Surrogate-model predictions for possibly hypothetical materials (not first-principles results).

crystal  method  interfacial energy γ [J m⁻²]
film of VRh3 on O-terminated diamond(100)  ML-r2SCAN  -1.76
film of ErAu on AlP(110)  ML-r2SCAN  0.11
LaGe on Ga2AsP(001)  ML-r2SCAN  -0.54
film of HfGa2 on 3C-SiC(100)  ML-r2SCAN  2.08